Output of a DFT surrogate for known or invented materials (not simulated directly).

We ran ML-r2SCAN on amorphous Si0.78H0.22 (mass density 2.188 g cm⁻³) (remark: a learned potential made the glass) and found that its dielectric constant κ (static) is 14.

When amorphous Si76Al14Ca10 oxide is calculated with ML-r2SCAN (remark: a learned potential made the glass), the dielectric constant κ (static) is 5.0.

We ran ML-r2SCAN on amorphous HfO2-Ga2O3-ZnO (molar ratio 46.4:19:34.5) (remark: a learned potential made the glass) and found that its dielectric constant κ (static) is 15.

When amorphous Zn68S17Mg15 oxide is calculated with ML-r2SCAN (remark: a learned potential made the glass), the dielectric constant κ (static) is 11.

When amorphous Se43Sb40Ag17 is calculated with ML-r2SCAN (remark: a learned potential made the glass), the dielectric constant κ (static) is 30.

When amorphous Si75Ca25 oxynitride with 5% N is calculated with ML-r2SCAN (remark: a learned potential made the glass), the dielectric constant κ (static) is 6.4.

When amorphous In62Zr20Si18 oxide is calculated with ML-r2SCAN (remark: a learned potential made the glass), the dielectric constant κ (static) is 15.

We ran ML-r2SCAN on amorphous Al64Ca36 oxynitride with 34% N (remark: a learned potential made the glass) and found that its dielectric constant κ (static) is 11.

We ran ML-r2SCAN on amorphous Si70Y26B4 oxynitride with 43% N (remark: a learned potential made the glass) and found that its dielectric constant κ (static) is 10.

When amorphous B0.44C0.09N0.23H0.24 (mass density 2.038 g cm⁻³) is calculated with ML-r2SCAN (remark: a learned potential made the glass), the dielectric constant κ (static) is 6.6.

When amorphous SnO2-SiO2-ZnO-In2O3 (molar ratio 48:33.7:16.3:2) is calculated with ML-r2SCAN (remark: a learned potential made the glass), the dielectric constant κ (static) is 10.

When amorphous Si59Sn23W18 at 2.800 g/cm³ is calculated with ML-r2SCAN (remark: a learned potential made the glass), the dielectric constant κ (static) is 21.

When amorphous HfO2-Al2O3-Nb2O5-SiO2 (molar ratio 59.6:16.6:15.9:7.9) is calculated with ML-r2SCAN (remark: a learned potential made the glass), the dielectric constant κ (static) is 16.

We ran ML-r2SCAN on amorphous Zr0.51Zn0.49O1.16N0.24 (remark: a learned potential made the glass) and found that its dielectric constant κ (static) is 21.

When amorphous Y50Ti26Hf24 oxide is calculated with ML-r2SCAN (remark: a learned potential made the glass), the dielectric constant κ (static) is 21.

We ran ML-r2SCAN on amorphous Al2O3-ZrO2-BaO (molar ratio 22.7:39.3:38) (remark: a learned potential made the glass) and found that its dielectric constant κ (static) is 14.

We ran ML-r2SCAN on amorphous B48Zr33N14Si5 at 2.797 g/cm³ (remark: a learned potential made the glass) and found that its dielectric constant κ (static) is 18.

We ran ML-r2SCAN on amorphous La2O3-HfO2-Sc2O3 (molar ratio 46.5:42.5:11) (remark: a learned potential made the glass) and found that its dielectric constant κ (static) is 24.

We ran ML-r2SCAN on amorphous Sb4S13Se83 (remark: a learned potential made the glass) and found that its dielectric constant κ (static) is 9.

When amorphous Nb2O5-TiO2 (molar ratio 42.9:57.1) is calculated with ML-r2SCAN (remark: a learned potential made the glass), the dielectric constant κ (static) is 27.

We ran ML-r2SCAN on amorphous Al0.56Y0.35La0.09O0.98N0.35 (remark: a learned potential made the glass) and found that its dielectric constant κ (static) is 15.

We ran ML-r2SCAN on amorphous Mn55Ga23Zr12Si10 oxide (remark: a learned potential made the glass) and found that its dielectric constant κ (static) is 12.

We ran ML-r2SCAN on amorphous Te56Ti30Sn9As5 (remark: a learned potential made the glass) and found that its dielectric constant κ (static) is 27.

We ran ML-r2SCAN on amorphous Hf0.38Al0.32Zr0.3O0.96N0.59 (remark: a learned potential made the glass) and found that its dielectric constant κ (static) is 21.

We ran ML-r2SCAN on amorphous Al96Ni4 oxide (remark: a learned potential made the glass) and found that its dielectric constant κ (static) is 9.

We ran ML-r2SCAN on amorphous Si0.48Ca0.3Al0.13B0.09O1.36N0.15 (remark: a learned potential made the glass) and found that its dielectric constant κ (static) is 8.

We ran ML-r2SCAN on amorphous Y2O3-MgO (molar ratio 72.4:27.6) (remark: a learned potential made the glass) and found that its dielectric constant κ (static) is 18.

We ran ML-r2SCAN on amorphous Si0.71Al0.29O0.85N0.67 (remark: a learned potential made the glass) and found that its dielectric constant κ (static) is 7.1.

When amorphous SiO2-SrO (molar ratio 82:18) is calculated with ML-r2SCAN (remark: a learned potential made the glass), the dielectric constant κ (static) is 5.7.

We ran ML-r2SCAN on amorphous La0.39Zr0.32Pb0.29O1.06N0.3 (remark: a learned potential made the glass) and found that its dielectric constant κ (static) is 25.

When amorphous Hf86Si14 oxide is calculated with ML-r2SCAN (remark: a learned potential made the glass), the dielectric constant κ (static) is 16.

When amorphous SiO2-GeO2-ZnO (molar ratio 63:21:16) is calculated with ML-r2SCAN (remark: a learned potential made the glass), the dielectric constant κ (static) is 5.1.